Estimates, from a fitted model

Columns: ML-estimated modulus of compression [GPa]; ML-estimated formation enthalpy [eV/atom]; ML-estimated Debye characteristic temperature [K]; ML-estimated melting temperature [K]; ML-estimated coefficient of thermal conductivity [W/(m K)]
Li1 O6 Rh2 Ta1 | 164 -1.9 427 1700 4.91
SrLiPO$_{4}$ | 73 -3.1 479 1600 2.18
Mn3Na3O14Se | 27.1 -1.3 289 640 2.30
Sr(PtAs$_{3}$)$_{4}$ | 118 -0.50 257 1300 3.11
Tb$_{6}$WO$_{11}$ | 160 -3.6 398 2500 2.50
AlSbMo$_{2}$ | 166 -0.18 396 1800 18.0
Sr(HO)$_{2}$ | 31.8 -2.0 337 1000 8.1
CsHoO$_{2}$ | 86 -3.0 301 2000 2.09
Pd2B2 | 209 -0.20 374 1500 39.5
NbCrH | 193 -0.13 474 1600 26.9
Er2Ge2Se7 | 43.2 -1.1 207 1300 1.19
P$_{2}$Zn$_{4}$O$_{9}$ | 73 -2.3 384 1400 3.22
GeBrPt | 61 -0.54 192 900 7.4
Sr$_{2}$CdSb$_{2}$ | 37.4 -0.9 211 1300 0.97
Ce$_{2}$IrMg$_{8}$ | 48.5 -0.24 269 1100 4.79
Al$_{4}$Ge$_{4}$Si | 73 -0.08 375 820 4.58
Ti$_{5}$Si | 124 -0.36 467 1900 9.6
Zn2Si2OsO8 | 119 -2.2 420 1500 2.98
Fe2.21Si0.79O4 | 145 -2.1 503 1600 3.25
Re0.15Pt0.85 | 293 -0.02 266 1800 29.7
Gd0.7Eu0.3Pd3B0.35 | 144 -0.75 243 1600 16.6
CaMg7O12 | 136 -2.5 732 1700 5.1
Si$_{3}$Pb$_{4}$S$_{10}$ | 30.9 -0.70 203 1100 0.82
YbPtSi$_{2}$ | 134 -0.9 286 1700 13.5
MnTlSe$_{3}$ | 34.0 -0.47 168 910 0.76
HfTaZrTi | 103 -0.06 182 1800 16.7
Dy$_{2}$Ti$_{1.79}$Zr$_{0.21}$O$_{7}$ | 196 -3.7 520 2100 1.77
CaCeFe$_{2}$NiO$_{7}$ | 156 -2.4 472 1600 3.60
Ru$_{0.8}$Rh$_{0.2}$S$_{1.97}$ | 181 -0.65 515 1700 12.7
Hf3Si0.76Ge0.24C2 | 190 -1.0 448 2900 24.9
Er$_{6}$MoSb$_{2}$ | 67 -0.64 213 1800 2.11
YbFeF$_{6}$ | 25.4 -3.4 301 1200 2.52